At the ML-HSE06 level, the (011) surface plane of thallous chloride (TlCl) in Fddd, No. 70 (from the bulk band edges) shows an ionisation energy of 6.01 eV.

According to ML-HSE06, the (110) surface plane of yttrium cyanamide (Y2(CN2)3) in C2/m, No. 12 (from the bulk band edges) has an ionisation energy of 6.53 eV.

At the ML-r2SCAN+U level, the (10-10) surface plane of F9 Ge1 Mn1 Ti1 V1 in P321, No. 150 (from the bulk band edges) shows an ionisation energy of 4.91 eV.

At the ML-HSE06 level, the (110) surface plane of indium gallium yttrium oxide (InGa2YO6) in C2/c, No. 15 (from the bulk band edges) shows an ionisation energy of 7.62 eV.

At the ML-HSE06 level, the (100) surface plane of silver(II) fluorosulfate (AgS2O6F2) in P-1, No. 2 (from the bulk band edges) shows an ionisation energy of 9.30 eV.

At the ML-r2SCAN level, the (010) surface plane of Cs1 Ge1 Na1 O3 in Pna21, No. 33 (from the bulk band edges) shows an ionisation energy of 3.82 eV.

At the ML-r2SCAN+rVV10 level, the (111) surface plane of cesium potassium iridium chloride (Cs2KIrCl6) in Fm-3m, No. 225 (from the bulk band edges) shows an ionisation energy of 4.30 eV.

At the ML-HSE06 level, the (201) surface plane of C9H7CrO3 in C2, No. 5 (from the bulk band edges) shows an ionisation energy of 6.26 eV.

At the ML-r2SCAN level, the (101) surface plane of strontium lanthanum niobium nitride (SrLa2Nb2N6) in I4/mmm, No. 139 (from the bulk band edges) shows an ionisation energy of 3.41 eV.

According to ML-HSE06, the (001) surface plane of Nd2 O1 Te2 in P21/c, No. 14 (from the bulk band edges) (remark: 4f levels left out) has an ionisation energy of 5.59 eV.

At the ML-HSE06 level, the (011) surface plane of radium strontium copper fluoride (RaSrCu2F8) in Pma2, No. 28 (from the bulk band edges) shows an ionisation energy of 7.90 eV.

At the ML-r2SCAN level, the (10-11) surface of MnTiS3 in R-3 (from the bulk band edges) shows an ionisation energy of 5.90 eV.

According to ML-r2SCAN+rVV10, the (010) surface plane of F1 H1 S1 Zn1 in Pna21, No. 33 (from the bulk band edges) has an ionisation energy of 6.78 eV.

At the ML-r2SCAN+rVV10 level, the (01-13) surface of ZnGaPS in P3m1 (from the bulk band edges) shows an ionisation energy of 5.75 eV.

At the ML-r2SCAN+U level, the (010) surface plane of Co1 O6 Sb1 V1 in Pbcn, No. 60 (from the bulk band edges) shows an ionisation energy of 7.14 eV.

According to ML-r2SCAN+rVV10, the (102) surface plane of As1 Ca2 Mg1 P1 in Cmc21, No. 36 (from the bulk band edges) has an ionisation energy of 3.62 eV.

At the ML-HSE06 level, the (130) surface plane of bismuth(III) phosphate (BiPO4) in Cmcm, No. 63 (from the bulk band edges) shows an ionisation energy of 8.06 eV.

According to ML-r2SCAN, the (0001) surface of Rb3Eu(PO4)2 in P-3m1 (from the bulk band edges) has an ionisation energy of 4.72 eV.

According to ML-HSE06, the (001) surface plane of francium scandium fluoride (Fr2ScF5) in P4/mmm, No. 123 (from the bulk band edges) has an ionisation energy of 7.01 eV.

At the ML-HSE06 level, the (010) surface plane of Cd1 Fe2 Ge1 S3 Se1 in Cm, No. 8 (from the bulk band edges) shows an ionisation energy of 6.01 eV.

At the ML-r2SCAN+rVV10 level, the (001) surface of Mg2Ge2AsP3 in C2 (from the bulk band edges) shows an ionisation energy of 4.74 eV.

According to ML-HSE06, the (110) surface plane of rubidium magnesium hydride (Rb3MgH5) in I4/mcm, No. 140 (from the bulk band edges) has an ionisation energy of 4.21 eV.

At the ML-HSE06 level, the (110) surface plane of cubic perovskite cesium manganese trichloride (from the bulk band edges) shows an ionisation energy of 7.93 eV.

At the ML-r2SCAN level, the (10-10) surface plane of titania (TiO2) in P3221, No. 154 (from the bulk band edges) shows an ionisation energy of 8.70 eV.

According to ML-HSE06, the (301) surface of NbSe2F2 in P-1 (from the bulk band edges) has an ionisation energy of 5.84 eV.

At the ML-HSE06 level, the (0001) surface plane of lanthanum oxyselenide (La2O2Se) in P-3m1, No. 164 (from the bulk band edges) shows an ionisation energy of 4.93 eV.

At the ML-HSE06 level, the (011) surface of HgP in P212121 (from the bulk band edges) shows an ionisation energy of 5.13 eV.

At the ML-r2SCAN level, the (20-1) surface plane of Li4 O3 in C2/m, No. 12 (from the bulk band edges) shows an ionisation energy of 3.88 eV.

According to ML-r2SCAN+U, the (100) surface plane of nickel manganese tantalum oxide (Ni7MnTa16O48) in C2/m, No. 12 (from the bulk band edges) has an ionisation energy of 5.83 eV.

At the ML-HSE06 level, the (010) surface plane of F1 La1 O3 Se1 in P21/c, No. 14 (from the bulk band edges) shows an ionisation energy of 7.66 eV.

At the ML-HSE06 level, the (31-2) surface plane of monoclinic silver orthovanadate (from the bulk band edges) shows an ionisation energy of 6.27 eV.

According to ML-HSE06, the (100) surface plane of calcium yttrium holmium sulfide (Ca2Y3HoS8) in Pa-3, No. 205 (from the bulk band edges) (remark: 4f levels left out) has an ionisation energy of 6.15 eV.